BiFe₂Mn₄₆Sc₁₇As₂ (Fm-3m, cubic) | ML-DFT-r2SCAN | wavelength (dip in reflectance) 482 nm
Ru₇BiO₁₂ (Im-3, cubic) | ML-DFT-r2SCAN | lead of parallel spins over the best other order -1 meV per magnetic atom
RuAl₂CaLiKCl₁₄ (P-1, triclinic) | ML-r2SCAN+rVV10 shifted to the HSE06 gap | refractive index at long wavelengths 1.82
Rb₃CsBr₄ (Pn-3, cubic) | ML-DD-r2SCANH with spin-orbit coupling | excess of the least direct gap over the band gap by DD-r2SCANH 0.000 eV
Hf3YC2Te2 (P3m1) | ML-DFT-r2SCAN | interband ε2 (3 eV) 8.3
Mg₈Cs₁₆Si₇GeTe₃₂ (C2, monoclinic) | ML-r2SCAN and r2SCAN+rVV10 | highest polar longitudinal frequency 394 cm-1
Ni₆Mn₁₈C₄I₉Br₃ (P-3m1, trigonal), Va_{Br} | ML-r2SCAN with HSE06 band edges (remark: further charges may be stable) | transition level below conduction band (0/-1) 0.29 eV
CaBiCoBr5 (P21/c) | ML-r2SCAN+U shifted to the HSE06 gap | onset of direct absorption at 10 per μm 3.87 eV